Surrogate-model predictions

At the ML-r²SCAN+rVV10 level, Pm-3m CoGa(110) grown on P63/mmc PtSb(10-10) shows a work of separation of 1.8 J/m².
According to ML-r²SCAN+rVV10, Fd-3m LaMg2(111) grown on Fm-3m Pd(111) has a work of separation of 4.1 J/m².
According to ML-r²SCAN+rVV10, I4/mmm ZrAl3(001) on Fm-3m Ag(110) has a work of separation of 2.4 J/m².
According to ML-r²SCAN+rVV10, rock salt-structured KBr(001) covered by Mo(110) (remark: this method failed a lab check: a work of adhesion's change between two substrates) has a work of separation of 0.5 J/m².
According to ML-r²SCAN+rVV10, I41md NbP(001) on P63/mmc Zn(0001) has a work of separation of 3.2 J/m².
According to ML-r²SCAN+rVV10, I41/amd Sn(110) grown on P3m1 CuScS2(11-20) (remark: this method failed a lab check: work of separation) has a work of separation of 0.8 J/m².
According to ML-r²SCAN+rVV10, P-6m2 WN(0001) on Pm-3m PaIr3(110) has a work of separation of 5.9 J/m².
At the ML-r²SCAN+rVV10 level, Pnma Cr3C2(100) grown on Pm-3m ScF3(100) (remark: this method failed a lab check: work of separation) shows a work of separation of 0.9 J/m².
According to ML-r²SCAN+rVV10, P63/mmc ZrNi3(10-10) on Pmn21 WTe2(001) has a work of separation of 1.4 J/m².
According to ML-r²SCAN+rVV10, Fm-3m DyH2(111) grown on R-3m Sr2NBr(10-14) (remark: this method failed a lab check: work of separation) has a work of separation of 0.6 J/m².
At the ML-r²SCAN+rVV10 level, P-31m Ta2N(10-10) on P-43m Cu3VS4(110) (remark: this method failed a lab check: work of separation) shows a work of separation of 2.1 J/m².
At the ML-r²SCAN+rVV10 level, P63/mmc Er(0001) grown on Cmcm SrSn(001) shows a work of separation of 1.6 J/m².
At the ML-r²SCAN+rVV10 level, Fm-3m PrN(100) grown on I4/mmm RbAgO(110) shows a work of separation of 0.6 J/m².
At the ML-r²SCAN+rVV10 level, Fm-3m AgBr(100) grown on Fd-3m Ge(111) shows a work of separation of 0.9 J/m².
According to ML-r²SCAN+rVV10, P-6m2 MoP(10-11) grown on P-3m1 PtSe2(0001) has a work of separation of 1.3 J/m².
According to ML-r²SCAN+rVV10, Fm-3m Ir(100) grown on Cmcm ZrGe2(010) has a work of separation of 5.7 J/m².
According to ML-r²SCAN+rVV10, Pm-3m ScPt3(100) grown on P42/nmc Nb4O5(100) has a work of separation of 4 J/m².
At the ML-r²SCAN+rVV10 level, P-3m1 Sc2C(0001) grown on F-43m CuBr(110) (remark: this method failed a lab check: work of separation) shows a work of separation of 2.2 J/m².
According to ML-r²SCAN+rVV10, P63/mmc V2AlC(0001) grown on P-6m2 ZrTe(11-20) has a work of separation of 2.9 J/m².
According to ML-r²SCAN+rVV10, Pm-3n Mo3Ge(100) grown on P43212 ZnP2(001) (remark: this method failed a lab check: work of separation) has a work of separation of 2.7 J/m².
At the ML-r²SCAN+rVV10 level, P-3m1 ZrTe2(0001) grown on I41/a HfGeO4(001) (remark: this method failed a lab check: work of separation) shows a work of separation of 0.3 J/m².
According to ML-r²SCAN+rVV10, rhenium trioxide-structured ReO3(110) covered by CoAl(110) (remark: this method has passed no lab check, and failed one on pairs that react) has a work of separation of 1.3 J/m².
According to ML-r²SCAN+rVV10, Pm-3n V3Si(110) grown on I4/mmm HfH2(112) has a work of separation of 3.6 J/m².
At the ML-r²SCAN+rVV10 level, I4/mmm In(001) grown on I4/mmm Pt2Si(112) shows a work of separation of 2.4 J/m².
According to ML-r²SCAN+rVV10, I4/mmm HfH2(101) grown on I4/mmm Gd2BiO2(001) has a work of separation of 1.7 J/m².
According to ML-r²SCAN+rVV10, Fd-3m SrPd2(110) grown on Fm-3m TaC(100) has a work of separation of 2.2 J/m².
According to ML-r²SCAN+rVV10, Fm-3m Al(100) on P63/mmc Hf(10-11) has a work of separation of 3.4 J/m².
According to ML-r²SCAN+rVV10, Fm-3m Cs2TeCl6(100) grown on Fm-3m Rb2TeCl6(100) has a work of separation of 0.2 J/m².
According to ML-r²SCAN+rVV10, P-3m1 SnS2(0001) on F-43m GaN(100) has a work of separation of 1.9 J/m².
According to ML-r²SCAN+rVV10, Fd-3m HfW2(100) grown on P21/m HfS3(001) (remark: this method failed a lab check: work of separation) has a work of separation of 2.8 J/m².
According to ML-r²SCAN+rVV10, R-3m PtCoO2(01-12) grown on I-42d ZnCN2(110) (remark: this method failed a lab check: work of separation) has a work of separation of 1.2 J/m².
According to ML-r²SCAN+rVV10, Pnma Ba3GeO(010) grown on I4/mmm BaO2(001) has a work of separation of 0.8 J/m².